Estimated by a model fitted to DFT

Formula, Method, Remark, Work of separation [J/m²]
barium(110) deposited on lithium tantalate (11−20), surrogate r2SCAN+rVV10, this method failed a lab check: a work of adhesion's change between two substrates, 1.4
Ir2Si(010)/molybdenum disilicide (101), surrogate r2SCAN+rVV10, -, 4.2
HfRu(110)/iron(110), surrogate r2SCAN+rVV10, -, 4.4
niobium diboride (10-11)/scandium aluminate (001), surrogate r2SCAN+rVV10, this method failed a lab check: work of separation, 1.5
hafnium diboride (10-11)/hexagonal cobalt(10-10), surrogate r2SCAN+rVV10, -, 3.8
tungsten carbide (10-10)/scandium diboride (11-20), surrogate r2SCAN+rVV10, -, 4.3
vanadium(110)/PdGa(110), surrogate r2SCAN+rVV10, -, 3.6
ThNi2(0001)/sodium(100), surrogate r2SCAN+rVV10, -, 1.6
platinum(111)/SrCaSn(001), surrogate r2SCAN+rVV10, this method failed a lab check: work of separation, 2.9
Cu15Si4(100)/Ba2ZrO4(001), surrogate r2SCAN+rVV10, this method failed a lab check: work of separation, 1.6
LaCuO2(01-12)/barium orthoplumbate (112), surrogate r2SCAN+rVV10, -, 1.3
Nb3B4(001)/molybdenum(111), surrogate r2SCAN+rVV10, -, 4.6